Output of a DFT surrogate for materials that may not exist:

Calculations on Tl2PtCl4 (P4/mmm, #123) with ML-HSE yield an ion-clamped dielectric constant of 3.65.

With ML-r²SCAN, we obtain for Cs2Ac2ZnHgTe6 (Cc) an ε_elec from r2SCAN of 6.13.

With ML-HSE06, on the structure from r2SCAN+U+rVV10, we obtain for CaZnP2O7 (P21/c, #14) an ion-clamped dielectric constant of 2.71.

Calculations on CaY2F8 (C2/m) with ML-r2SCAN+U and HSE06 yield an ion-clamped dielectric constant of 2.29.

With ML-r²SCAN, we obtain for TeRu4SeS6 (R3m, #160) an ion-clamped dielectric constant of 16.2.

Calculations on sodium cobalt oxide (P63/mmc, #194) with ML-HSE06, on the structure from r2SCAN yield an ion-clamped dielectric constant of 4.61.

Calculations on Ca4SiTe2 (I-42d, #122) with ML-HSE yield an ion-clamped dielectric constant of 8.6.

Calculations on C8H4BrN2OTl (P21/c) with ML-HSE yield an ion-clamped dielectric constant of 3.47.

Calculations on ThSi2C6N12 (P1) with ML-r2SCANh yield an ion-clamped dielectric constant of 3.11.

Calculations on manganese silicon nitride (Pna21, #33) with ML-r²SCAN yield an ε_elec from r2SCAN of 5.52.

With ML-r²SCAN, we obtain for BaCGeO5 (C2/c) an ion-clamped dielectric constant of 3.10.

Calculations on LaIn3O6 (P63/mmc, #194) with ML-HSE yield an ion-clamped dielectric constant of 3.94.

With ML-r2SCANh, we obtain for TlLuW2O8 (C2/c, #15) an ion-clamped dielectric constant of 4.50.

With ML-r2SCAN and r2SCAN+rVV10, we obtain for RbAgGa2Br8 (P-3, #147) an ion-clamped dielectric constant of 3.40.

Calculations on silver tetrachlorogallate (P-42c, #112) with ML-r²SCAN yield an ion-clamped dielectric constant of 2.90.

Calculations on KPb2IO6 (P21/c, #14) with ML-HSE yield an ion-clamped dielectric constant of 4.01.